orthorhombic Sc₆MgAl₅ (#65) by ML-r2SCAN meta-GGA -> shear modulus 46.9 GPa
film of Fm3̄m Li₂Se(110) on Fm3̄m Mg₂Sn(111) by ML-r²SCAN+rVV10 with HSE06 band edges -> valence offset (film less substrate) -2.83 eV